Neither calculated nor measured, every value below is a machine-learned model's estimate of what the named method would find. Some random noise has been added.

In the case of Ru at an interstitial site at the interface between TaC and Si(110) (remark: an idealized interface), the energy of segregation (dopant at the optimal interface site minus dopant in the semiconductor) from ML-predicted r2SCAN is -2.5 eV.
Checked the ML-predicted r2SCAN best-site segregation energy (interface minus semiconductor interior) for substitutional Zn on the Si site located at the Si(110)/TaIr3 boundary (remark: an idealized interface) and got -2.3 eV.
The predicted interface segregation energy (lowest-energy interface site minus semiconductor bulk site) for an extra Ni atom between lattice sites at the interface that SiGe(001) forms with Mg (hcp) (remark: an idealized interface), using ML-predicted r2SCAN, is -1.5 eV.
The pairing energy for neutral defects (> 0 is attractive) for a ruthenium interstitial next to bismuth incorporated on the oxygen sublattice in rhombohedral LAO, according to ML-predicted HSE06, is 3.5 eV.
Density functional theory with ML-predicted HSE06 puts the binding energy of the complex (positive if bound) for neutral pair from neutral constituents for a complex of silver on a lattice site and the oxygen interstitial in Si at 0.7 eV.
Within ML-predicted r2SCAN, the best-site segregation energy for Al on a host lattice site at the interface of Nb on Ge(111) (remark: an idealized interface) comes to -0.65 eV.
Within the ML-predicted r2SCAN approximation, the energy of segregation (dopant at the optimal interface site minus dopant in the semiconductor) for interstitial vanadium at the interface that Si(111) forms with W (remark: an idealized interface) takes the value -2.07 eV.
For a system consisting of substitutional Al in the interfacial region of NbCrN (relaxed from COD 1528599)/Si(001) (remark: an idealized interface), the ML-predicted r2SCAN solute segregation energy (energy with the dopant at its preferred interface site less that with it in the semiconductor) is -1.22 eV.
Next is a layer of Ir(111) on a substrate of antifluorite-structured Na2O(111) with a sheet density of 1.2e15 O atoms per cm² sandwiched between them (remark: not checked against measurements), where ML-predicted r2SCAN puts the relaxed work of separation (impurity left on the energetically preferred surface) at about 0.9 J/m2.
Using ML-predicted HSE06, we find that the binding energy Eb for neutral defects (positive = bound) for the complex formed by substitutional Br on the Ge site and an interstitial O atom in zinc-blende SiGe (alloy in an ordered configuration) is about 2.58 eV.
The ML-predicted HSE06 binding energy (positive if they attract) (between neutral defects) for the Al–Ni complex (Al_{i}–Ni_{i}) in B1 magnesium oxide is 2.03 eV.
